Within ML-r2SCAN, tetragonal ScPt2 in I4_1/amd, no. 141 (remark: without LO-TO splitting) is found to have a highest-frequency Γ mode without LO–TO splitting of 243 cm⁻¹.
Within ML-r2SCAN+rVV10, the orthorhombic Y6MnTe2(0 1 0) surface in Cmmm, no. 65 is found to have a γ_surf of 0.92 J/m².
The (111) surface of SrLaNb11Cu3O24 in P-1 was studied in ML-r2SCAN, where its γ_surf equals 1.06 J/m².
Pb (001)/rock salt-structured NaCl (110) was studied in ML-r2SCAN+rVV10 with HSE06 band edges, where its Schottky barrier to the conduction band equals 2.81 eV.
Mg4GeSe6 in Cc was studied in ML-r2SCAN+rVV10, where its effective mass of a hole (m*h) equals 1.28 m_e.
Within ML-HSE06 + SOC, the GaAs–InAlP (50% In) heterointerface (substrate: GaP(001)) (remark: this method failed a lab check) is found to have a conduction band offset Ec(In0.5Al0.5P) − Ec(GaAs) of -0.33 eV.
Within ML-r2SCAN+rVV10, Cu (111)/fluorite-structured SrF2 (110) (remark: this method failed a lab check) is found to have an interfacial cleavage energy of 0.44 J/m².
Within ML-HSE06 + SOC, In0.8125Al0.1875P0.8125Sb0.1875/In0.1875Al0.5625Ga0.25As0.5625Sb0.4375 on Al0.125Ga0.875Sb(001) (remark: this method failed a lab check) is found to have a conduction band offset Ec(In0.1875Al0.5625Ga0.25As0.5625Sb0.4375) − Ec(In0.8125Al0.1875P0.8125Sb0.1875) of 0.33 eV.
Within ML-r2SCAN, Ca2PdF6 in Cmce is found to have a high-frequency relative permittivity of 2.55.
Within ML-r2SCAN, trigonal FeCu2TcO8 in P3_121, no. 152 is found to have a ΔHf of -1.09 eV per atom.
Within ML-r2SCAN with HSE06 band edges, V3B2 on 4H-SiC(000-1) (remark: this method failed a lab check) is found to have a Schottky barrier to the conduction band of 1.41 eV.
orthorhombic Cr3C2 in Pnnm, no. 58 was studied in ML-r2SCAN, where its bulk modulus equals 217 GPa.
Within ML-HSE06, a H interstitial (H_i) in rhombohedral RbPt2S3 in R-3m, no. 166 (remark: further charges may be stable) is found to have a donor level (+/0) above Ev of 1.12 eV.
amorphous Ti–Si–Ta–Al–O (23 at.% Ti, 4.7 at.% Si, 3 at.% Ta, 2.7 at.% Al and 66.7 at.% O) was studied in an ML model of a learned potential, where its density equals 4.21 g/cc.
Ti (0001)/Ti-terminated orthorhombic perovskite-structured CaTiO3 (010) was studied in ML-r2SCAN+rVV10 with HSE06 band edges, where its Schottky barrier to the conduction band equals 0.20 eV.
Paired Pt-on-Ag and Ag-on-Pt antisites in tetragonal AgPt8 in I4/mmm, no. 139 (charge: 0) was studied in ML-r2SCAN, where its energy required to interchange two atoms on nearby lattice sites equals 0.02 eV.